Machine-learning estimates, not calculations

ML-predicted HSE06 run on monoclinic HfO2, interstitial Fe next to interstitial N (remark: shallow levels aren't counted) finished: ε(-2/-3) referenced to the valence band edge = 4.48 eV
ML-HSE06 run on 4H-SiC, vacant Si site beside P replacing a Si atom finished: fixed-charge binding energy (q = -1) = 1.23 eV